Machine-learning estimates, not calculations

At the ML-estimated r2SCAN+rVV10 level, P63/mmc Ru(10-10) on P63/mcm Ti5Si3(10-10) shows a work of separation of 6 J/m².

According to ML-estimated r2SCAN+rVV10, Hf$_2$Te (001) (C2/m) on YGa$_2$ (0001) (P6/mmm) has a work of separation of 1.6 J/m².

At the ML-estimated r2SCAN+rVV10 level, CaMg$_2$As$_2$ (10$\bar{1}$1) (P$\bar{3}$m1) on MgAl$_2$Se$_4$ (0001) (R$\bar{3}$m) shows a work of separation of 0.2 J/m².

According to ML-estimated r2SCAN+rVV10, Fd-3m LaNi2(100) on Fm-3m Ni(111) has a work of separation of 3.5 J/m².

At the ML-estimated r2SCAN+rVV10 level, molybdenum monocarbide (10$\bar{1}$0) (P$\bar{6}$m2) on rubidium auride (110) (Pm$\bar{3}$m) (remark: this method failed a lab check: work of separation) shows a work of separation of 1.4 J/m².

According to ML-estimated r2SCAN+rVV10, LaCu$_2$ (10$\bar{1}$0) (P6/mmm) on antimony (01$\bar{1}$5) (R$\bar{3}$m) has a work of separation of 1.9 J/m².

According to ML-estimated r2SCAN+rVV10, P21/m MoTe2(001) on I41/a BaMoO4(101) (remark: this method failed a lab check: work of separation) has a work of separation of 0.3 J/m².

At the ML-estimated r2SCAN+rVV10 level, tantalum diboride (10$\bar{1}$1) (P6/mmm) on CaMg$_2$Bi$_2$ (0001) (P$\bar{3}$m1) (remark: this method failed a lab check: work of separation) shows a work of separation of 1.3 J/m².

At the ML-estimated r2SCAN+rVV10 level, gallium (010) deposited on W-terminated tungsten carbide-structured tungsten carbide (0001) (remark: this method has passed no lab check, and failed one on pairs that react) shows a work of separation of 3.6 J/m².

At the ML-estimated r2SCAN+rVV10 level, potassium iodide (110) (Fm$\bar{3}$m) on zinc cyanamide (110) (I$\bar{4}$2d) shows a work of separation of 0.4 J/m².

At the ML-estimated r2SCAN+rVV10 level, Pt$_2$Ge$_3$ (201) (Pnma) on strontium indate (001) (Pnma) (remark: this method failed a lab check: work of separation) shows a work of separation of 1.7 J/m².

At the ML-estimated r2SCAN+rVV10 level, TbHg (110) (Pm$\bar{3}$m) on boron nitride (0001) (P6$_3$/mmc) (remark: this method failed a lab check: work of separation) shows a work of separation of 0.6 J/m².

At the ML-estimated r2SCAN+rVV10 level, scandium trialuminide (100) (Pm$\bar{3}$m) on discandium carbide (0001) (P$\bar{3}$m1) shows a work of separation of 3 J/m².

At the ML-estimated r2SCAN+rVV10 level, P63/mmc Os(0001) on Fm-3m LaTe(100) shows a work of separation of 2.3 J/m².

According to ML-estimated r2SCAN+rVV10, Sr$_3$SnO (110) (Pm$\bar{3}$m) on yttrium oxide (110) (Ia$\bar{3}$) (remark: this method failed a lab check: work of separation) has a work of separation of 1.1 J/m².

According to ML-estimated r2SCAN+rVV10, aluminum (111) (Fm$\bar{3}$m) on TbZn (100) (Pm$\bar{3}$m) has a work of separation of 2.5 J/m².